Properties predicted by machine learning for real and hypothetical materials.

Sc2Pt3Au(01-12) surface (R-3m)
functional: ML-r2SCAN meta-GGA
surface energy: 1.44 J/m2